ML-r2SCAN gives Pt4Zn2Al5 (space group C2/m, #12) (remark: probably metallic, and in good metals electrons carry most of the heat) a minimum lattice thermal conductivity of 0.88 W/(m K).
ML-r2SCAN predicts that ScGaAl (space group C2/m) (remark: probably metallic, and in good metals electrons carry most of the heat) has a minimum lattice thermal conductivity of 1.11 W/(m K).